formula, symmetry, system, theory, ionization potential [eV]
tetragonal VZrO4, I41md, "(100) face, from the bulk band edges", ML-r2SCAN+U, 6.05
tetragonal InLiS2, I-42d, "(100) face, from the bulk band edges", ML-HSE, 7.39
Ra2La2ZnW2O12, R-3, "(0001) surface, from the bulk band edges", ML-r²SCAN, 4.82
triclinic InGa2H7C9N4, P-1, "(001) face, from the bulk band edges", ML-r2SCAN+rVV10, 5.65
HfO2, P42/mnm, "(110) surface, from the bulk band edges", ML-HSE, 8.70
orthorhombic Y2Ca3Sb4, Cmcm, "(010) face, from the bulk band edges", ML-r2SCAN+rVV10, 3.35
Mg4OTe3, Pmn21, "(010) surface, from the bulk band edges", ML-r²SCAN, 5.77
MgNiPbO4, Imma, "(110) surface, from the bulk band edges", ML-r2SCAN+U, 5.67
orthorhombic BiCs2Sb, P212121, "(011) face, from the bulk band edges", ML-r²SCAN, 2.21
Mn[B(OH)4]Cl, P4/n, "(001) surface, from the bulk band edges", ML-HSE, 7.22
TiO2, P42/mnm, "(100) surface, from the bulk band edges", ML-r²SCAN, 7.77
Ta2O5, C2/c, "(100) surface, from the bulk band edges", ML-HSE, 8.92
Tl2PtI6, P4/mnc, "(100) surface, from the bulk band edges", ML-r2SCAN+rVV10, 6.09
monoclinic CaNbP2O8, C2/m, "(001) face, from the bulk band edges", ML-HSE, 3.81
Ag2BeGeSe4, P-1, "(10-2) surface, from the bulk band edges", ML-HSE, 6.05
triclinic MoBa2O5, P-1, "(010) face, from the bulk band edges", ML-HSE, 5.53
rhombohedral Be2HgS3, R-3m, "(10-11) face, from the bulk band edges", ML-r²SCAN, 6.28
tetragonal SiC2, P43212, "(001) face, from the bulk band edges", ML-HSE, 5.93
Ra4AlTaO8, Cmmm, "(110) surface, from the bulk band edges", ML-r2SCAN+U, 3.44
orthorhombic VS, Cmcm, "(110) face, from the bulk band edges", ML-HSE, 5.67
monoclinic Hg5CsBr11, C2/m, "(71-1) face, from the bulk band edges", ML-HSE, 7.27
orthorhombic Ru3Ba4S10, Cmce, "(001) face, from the bulk band edges", ML-r²SCAN, 4.60
tetragonal Al2Ba4Te2S5, P4/mbm, "(221) face, from the bulk band edges", ML-HSE, 5.11
trigonal InMnBiO6, P-31c, "(10-12) face, from the bulk band edges", ML-HSE, 8.25
ZrO2, P42/mnm, "(100) surface, from the bulk band edges", ML-r²SCAN, 8.04
tetragonal Co2O3, P-421c, "(101) face, from the bulk band edges", ML-r²SCAN, 6.36
rhombohedral MoGa6Se12, R-3, "(10-11) face, from the bulk band edges", ML-HSE, 5.96
monoclinic WZnCa2O6, P21/c, "(10-1) face, from the bulk band edges", ML-HSE, 7.75
triclinic NbCrYCaO6, P-1, "(1-10) face, from the bulk band edges", ML-r²SCAN, 3.53
Tl2Se3, C2/c, "(001) surface, from the bulk band edges", ML-HSE, 4.77
Al8SiO14, Cm, "(130) surface, from the bulk band edges", ML-HSE, 8.48
monoclinic FeGaF5, C2/c, "(001) face, from the bulk band edges", ML-r2SCAN+U, 6.71